Estimates for ideal, clean interfaces

Calculations on NiSi(001)/Nb2Se3(10-1) with ML-estimated r2SCAN+rVV10 yield an ideal work of separation (W_sep) of 1.31 J m-2.

Calculations on Pd(111)/RbSmSe2(10-11) with ML-estimated r2SCAN+rVV10 (remark: this method failed a lab check: work of separation) yield an ideal work of separation (W_sep) of 1.09 J m-2.

Calculations on ScPt3(100)/ScRh3(111) with ML-estimated r2SCAN+rVV10 yield an ideal work of separation (W_sep) of 3.94 J m-2.

Calculations on Ti3SiC2(0001)/LaZn(100) with ML-estimated r2SCAN+rVV10 yield an ideal work of separation (W_sep) of 3.13 J m-2.

Calculations on LaPb3(111)/RbSmO2(0001) with ML-estimated r2SCAN+rVV10 (remark: this method failed a lab check: work of separation) yield an ideal work of separation (W_sep) of 0.45 J m-2.

With ML-estimated r2SCAN+rVV10, we obtain for Ni2B(101)/Ta2C(10-10) an ideal work of separation (W_sep) of 6.07 J m-2.

Calculations on PdAs2(111)/Cr2O3(0001) with ML-estimated r2SCAN+rVV10 (remark: this method failed a lab check: work of separation) yield an ideal work of separation (W_sep) of 1.42 J m-2.

With ML-estimated r2SCAN+rVV10, we obtain for PdGe(011)/HoTe(100) an ideal work of separation (W_sep) of 1.49 J m-2.

Calculations on P63/mmc Ti2GaN(0001) on Fm-3m BaSe(100) with ML-estimated r2SCAN+rVV10 (remark: this method failed a lab check: work of separation) yield an ideal work of separation (W_sep) of 1.41 J m-2.

With ML-estimated r2SCAN+rVV10, we obtain for Pt(111)/BaHI(001) (remark: this method failed a lab check: work of separation) an ideal work of separation (W_sep) of 0.81 J m-2.

Calculations on zircon-type ScPO4(100) with a Pt3Sn(111) overlayer with ML-estimated r2SCAN+rVV10 (remark: this method failed a lab check: a work of adhesion's change between two substrates) yield a separation work of 0.54 J m-2.

With ML-estimated r2SCAN+rVV10, we obtain for Bi2Ir2O7(111)/Co2B(110) an ideal work of separation (W_sep) of 3.22 J m-2.

With ML-estimated r2SCAN+rVV10, we obtain for Pd3S(110)/Pt3Ge(112) an ideal work of separation (W_sep) of 2.95 J m-2.

Calculations on PdCoO2(01-12)/LaNbO4(22-1) with ML-estimated r2SCAN+rVV10 (remark: this method failed a lab check: work of separation) yield an ideal work of separation (W_sep) of 1.28 J m-2.

Calculations on ThNi2(0001)/Ag2F(10-10) with ML-estimated r2SCAN+rVV10 yield an ideal work of separation (W_sep) of 3.59 J m-2.

Calculations on Cr3Si(100)/MgTe(10-10) with ML-estimated r2SCAN+rVV10 (remark: this method failed a lab check: work of separation) yield an ideal work of separation (W_sep) of 1.38 J m-2.